# Machine-learning estimates

ML-r2SCAN predicts that MoW$_3$O$_{12}$ [P1, No. 1] has a m$_e$* of 1.01 m0.

ML-r2SCAN+U+rVV10 gives CrI2Cl [C2/m] a m$_e$* of 2.67 m0.

ML-r2SCAN+U predicts that NaBaCrF$_6$ [P312, No. 149] has a m$_e$* of 14.3 m0.

ML-r2SCAN+rVV10 gives TlSrCoO$_4$ [P-1, No. 2] a m$_e$* of 0.74 m0.

ML-r2SCAN predicts that SrY$_2$Ge$_4$O$_{12}$ [P-1, No. 2] has a m$_e$* of 0.47 m0.

ML-r2SCAN+rVV10 predicts that K2USn2S6 [C2/m] has a m$_e$* of 16.0 m0.

ML-r2SCAN gives Mg$_3$MnTe$_4$ [R3c, No. 161] a m$_e$* of 2.30 m0.

ML-r2SCAN predicts that Ba$_2$AcCu$_2$TaO$_8$ [P4/mmm, No. 123] has a m$_e$* of 0.90 m0.

ML-r2SCAN predicts that LaAlTeO$_6$ [P-1, No. 2] has a m$_e$* of 0.73 m0.

ML-r2SCAN+rVV10 gives K$_4$ZrS$_4$ [P4$_2$/nmc, No. 137] a m$_e$* of 1.32 m0.

ML-r2SCAN predicts that Ca$_{16}$CoOsO$_{18}$ [Cm, No. 8] has a m$_e$* of 14.5 m0.

ML-r2SCAN+rVV10 gives Si$_8$H$_{10}$N$_4$O$_4$ [P-1, No. 2] a m$_e$* of 1.71 m0.

ML-r2SCAN+rVV10 predicts that La$_4$SnTe$_6$S [P-3m1, No. 164] has a m$_e$* of 0.69 m0.

ML-r2SCAN+rVV10 gives orthorhombic CsYBeS₃ [Cmcm, No. 63] a m$_e$* of 0.64 m0.

ML-r2SCAN gives monoclinic SrEuTeO₄ [C2, No. 5] a m$_e$* of 1.05 m0.

ML-r2SCAN predicts that SrMg$_2$O$_3$ [P4$_2$/mnm, No. 136] has a m$_e$* of 0.43 m0.

ML-r2SCAN gives Al$_3$O$_5$H [C222$_1$, No. 20] a m$_e$* of 0.43 m0.

ML-r2SCAN gives CaLaAgS$_3$ [Cmcm, No. 63] a m$_e$* of 1.01 m0.

ML-r2SCAN+rVV10 predicts that RbHgRhCl$_6$ [P312, No. 149] has a m$_e$* of 5.3 m0.

ML-r2SCAN predicts that Mg2ZnGaN3 [R-3] has a m$_e$* of 0.200 m0.

ML-r2SCAN gives strontium pyrotantalate (Sr$_2$Ta$_2$O$_7$) [Cmc2$_1$, No. 36] a m$_e$* of 0.96 m0.

ML-r2SCAN+rVV10 predicts that C$_{18}$H$_{14}$B$_2$ [P-1, No. 2] has a m$_e$* of 3.7 m0.

ML-r2SCAN+U predicts that magnesium cobaltite (MgCo$_2$O$_4$) [P-1, No. 2] has a m$_e$* of 1.87 m0.

ML-r2SCAN+U gives Lu$_2$MnO$_4$ [Cccm, No. 66] a m$_e$* of 0.47 m0.